ScPSe₃S (space group P1̄), bromine substitutional on selenium by ML-HSE06 (remark: further charges may be stable) → charge-state transition level (+1/0) referenced to the VBM 1.28 eV
gamma-dimagnesium silicate, interstitial oxygen by ML-r2SCAN with HSE06 band edges (remark: further charges may be stable) → charge-state transition level (+1/0) referenced to the VBM 1.21 eV
Hg₂CdS₃ (space group Cc), sulfur vacancy by ML-r2SCAN+rVV10 with HSE06 band edges (remark: further charges may be stable) → charge-state transition level (+1/0) referenced to the VBM 0.86 eV
ZnV₂O₆ (zinc metavanadate) (space group Pbcn), fluorine substitutional on oxygen by ML-r2SCAN with HSE06 band edges (remark: further charges may be stable) → charge-state transition level (+1/0) referenced to the VBM 2.53 eV
Gd₂Zr₂O₇ (gadolinium zirconate) (space group Amm2), interstitial oxygen by ML-HSE06 (remark: further charges may be stable) → charge-state transition level (+1/0) referenced to the VBM 0.76 eV
LiNbO₃ (LN) (space group R3c), interstitial magnesium atom by ML-DD-RSH-CAM (remark: further charges may be stable) → charge-state transition level (+1/0) referenced to the VBM 5.36 eV
MgSiN₂ (magnesium silicon nitride) (space group I4̄2d), interstitial silicon by ML-HSE06 (remark: further charges may be stable) → charge-state transition level (+1/0) referenced to the VBM 3.76 eV
NaSb₂AgS₄ (space group Cmc2₁), interstitial lithium atom by ML-HSE06 (remark: further charges may be stable) → charge-state transition level (+1/0) referenced to the VBM 1.55 eV
BeZn₃Te₄ (space group P4̄3m), aluminum substitutional on zinc by ML-DD-RSH-CAM (remark: further charges may be stable) → charge-state transition level (+1/0) referenced to the VBM 2.64 eV
BaCa(CO3)2 (space group P21/m), Cl on O's site by ML-r2SCAN with HSE06 band edges (remark: further charges may be stable) → charge-state transition level (+1/0) referenced to the VBM 3.40 eV
Co₂ZnO₃ (space group P3̄m1), interstitial oxygen by ML-r2SCAN with HSE06 band edges (remark: further charges may be stable) → charge-state transition level (+1/0) referenced to the VBM 0.59 eV
CaBiO₃ (space group C2/m), oxygen vacancy by ML-r2SCAN with HSE06 band edges (remark: further charges may be stable) → charge-state transition level (+1/0) referenced to the VBM 0.77 eV